Surrogate-model predictions

Calculations on Mo3B2(100) [P4/mbm] on VB(010) [Cmcm] with ML-estimated r2SCAN+rVV10 yield a work of separation of 6.76 J/m².
Calculations on TiIr3(110) [Pm-3m] on HfSiO4(101) [I4_1/amd] with ML-estimated r2SCAN+rVV10 (remark: this method failed a lab check: work of separation) yield a work of separation of 1.62 J/m².
With ML-estimated r2SCAN+rVV10, we obtain for P6/mmm YCo5(10-10) on R-3c Ga2O3(01-12) (remark: this method failed a lab check: work of separation) a work of separation of 2.38 J/m².
With ML-estimated r2SCAN+rVV10, we obtain for Re(0001) [P6_3/mmc] on SrMg2N2(10-11) [P-3m1] (remark: this method failed a lab check: work of separation) a work of separation of 1.79 J/m².
Calculations on YB12(110) [Fm-3m] on MgIn2S4(100) [Fd-3m] with ML-estimated r2SCAN+rVV10 (remark: this method failed a lab check: work of separation) yield a work of separation of 1.68 J/m².
With ML-estimated r2SCAN+rVV10, we obtain for Rb2Te(111) [Fm-3m] on Ga2O3(0001) [R-3c] a work of separation of 0.66 J/m².
Calculations on Re(10-10) [P6_3/mmc] on AcOCl(001) [P4/nmm] with ML-estimated r2SCAN+rVV10 (remark: this method failed a lab check: work of separation) yield a work of separation of 0.86 J/m².
With ML-estimated r2SCAN+rVV10, we obtain for P63/mmc Zr(0001) on Pnnm CrB4(100) a work of separation of 5.66 J/m².